Within ML-HSE06, amorphous Al42La38As20 oxide (remark: a learned potential made the glass) is found to have a predicted gap with tail states of 5.2 eV. Within ML-r²SCAN, a neutral lanthanum vacancy in La₅Ge₃ (I4/mcm) (lanthanum chemical potential at its upper limit) is found to have a formation energy of 1.2 eV.